Within ML-r2SCAN+rVV10 with HSE06 band edges, tetragonal TiAl3(112)/tetragonal NiSi3P4(100) (remark: this method failed a lab check) is found to have an electron barrier of 0.54 eV.

cubic Rh(110)/rhombohedral GaF3(01-12) was studied in ML-r2SCAN+rVV10 with HSE06 band edges (remark: this method failed a lab check), where its electron barrier equals 0.96 eV.

Within ML-r2SCAN+rVV10 with HSE06 band edges, cubic HfB12(110)/cubic SrO(100) (remark: this method failed a lab check) is found to have an electron barrier of 0.88 eV.

Within ML-r2SCAN+rVV10 with HSE06 band edges, hexagonal PdTe(10-10)/cubic BN(100) (remark: this method failed a lab check) is found to have an electron barrier of 3.71 eV.